Values estimated by a neural network for real and hypothetical materials (not simulated directly):

ML-r2SCAN+rVV10 predicts that the AlPO4(10−12)/TiN(001) interface (remark: this method failed a lab check) has a separation work of 0.59 J m⁻². ML-r2SCAN+rVV10 gives the Ta-terminated Ta2N(10−11)/Ru(0001) interface (remark: this method failed a lab check) a separation work of 5.32 J m⁻². ML-r2SCAN+rVV10 gives Cr(110) on NaTaO3(120) (orthorhombic perovskite structure) (remark: this method failed a lab check) a separation work of 1.66 J m⁻². ML-r2SCAN+rVV10 predicts that the MoO2(010)/AgMg(110) interface (remark: this method failed a lab check) has a separation work of 1.58 J m⁻². ML-r2SCAN+rVV10 gives Ir(111) on MgF2(110) (rutile structure) (remark: this method failed a lab check) a separation work of 0.57 J m⁻². ML-r2SCAN+rVV10 gives Ir(111) on V-ended V2AlC(0001) (211 MAX structure) (remark: this method failed a lab check) a separation work of 6.46 J m⁻². ML-r2SCAN+rVV10 predicts that the CaF2(110)/Ir(001) interface (remark: this method failed a lab check) has a separation work of 0.66 J m⁻². ML-r2SCAN+rVV10 gives the Sr-terminated SrHfO3(101)/Sb(0001) interface (remark: this method failed a lab check) a separation work of 0.37 J m⁻². ML-r2SCAN+rVV10 predicts that the B-terminated AlB2(10−14)/Ag(001) interface (remark: this method failed a lab check) has a separation work of 2.03 J m⁻². ML-r2SCAN+rVV10 gives the KCl(001)/RuAl(110) interface (remark: this method failed a lab check) a separation work of 0.41 J m⁻². ML-r2SCAN+rVV10 gives the Nb2O5(110)/CuAu(101) interface (remark: this method failed a lab check) a separation work of 0.82 J m⁻². ML-r2SCAN+rVV10 gives the LiF(110)/Na(110) interface (remark: this method failed a lab check) a separation work of 0.31 J m⁻². ML-r2SCAN+rVV10 gives Pt(001) on ZrSi(210) (FeB structure) (remark: this method failed a lab check) a separation work of 4.85 J m⁻². ML-r2SCAN+rVV10 gives Li(110) on SiO2(101) (α-cristobalite structure) (remark: this method failed a lab check) a separation work of 0.32 J m⁻². ML-r2SCAN+rVV10 gives the CoSi2(111)/Hf(0001) interface (remark: this method failed a lab check) a separation work of 4.37 J m⁻². ML-r2SCAN+rVV10 gives the MoO2(010)/Ni(001) interface (remark: this method failed a lab check) a separation work of 2.27 J m⁻². ML-r2SCAN+rVV10 gives the LaGaO3(010)/Cu(111) interface (remark: this method failed a lab check) a separation work of 1.93 J m⁻². ML-r2SCAN+rVV10 predicts that Ru(0001) on TaN-ended Ta2N(−12−11) (ε-Fe2N structure) (remark: this method failed a lab check) has a separation work of 4.96 J m⁻². ML-r2SCAN+rVV10 gives the KCl(001)/Fe(110) interface (remark: this method failed a lab check) a separation work of 0.45 J m⁻². ML-r2SCAN+rVV10 predicts that the PtSi(011)/Rh(001) interface (remark: this method failed a lab check) has a separation work of 4.19 J m⁻². ML-r2SCAN+rVV10 predicts that Nb(110) on NbC(110) (rock salt structure) (remark: this method failed a lab check) has a separation work of 5.06 J m⁻². ML-r2SCAN+rVV10 gives the Ta2Si(112)/CuPd(110) interface (remark: this method failed a lab check) a separation work of 4.12 J m⁻². ML-r2SCAN+rVV10 gives Ti(0001) on ZrO2(111) (baddeleyite structure) (remark: this method failed a lab check) a separation work of 2.73 J m⁻². ML-r2SCAN+rVV10 gives the Ta-terminated Ta2N(0001)/Al(111) interface (remark: this method failed a lab check) a separation work of 4.25 J m⁻². ML-r2SCAN+rVV10 predicts that the CdF2(110)/Ce(111) interface (remark: this method failed a lab check) has a separation work of 2.57 J m⁻². ML-r2SCAN+rVV10 gives the VSi2(11−21)/Co(0001) interface (remark: this method failed a lab check) a separation work of 4.02 J m⁻². ML-r2SCAN+rVV10 predicts that the LiAlO2(100)/Ca(111) interface (remark: this method failed a lab check) has a separation work of 0.56 J m⁻². ML-r2SCAN+rVV10 gives Al(001) on B-ended Ta2B(001) (CuAl2 structure) (remark: this method failed a lab check) a separation work of 3.36 J m⁻². ML-r2SCAN+rVV10 predicts that the KBr(001)/Ni(111) interface (remark: this method failed a lab check) has a separation work of 0.50 J m⁻². ML-r2SCAN+rVV10 gives the LaAlO3(10−14)/Ta(110) interface (remark: this method failed a lab check) a separation work of 2.07 J m⁻². ML-r2SCAN+rVV10 gives Pt(111) on B-ended HfB2(0001) (aluminium diboride structure) (remark: this method failed a lab check) a separation work of 4.57 J m⁻². ML-r2SCAN+rVV10 gives the NaF(110)/Ir(001) interface (remark: this method failed a lab check) a separation work of 0.73 J m⁻².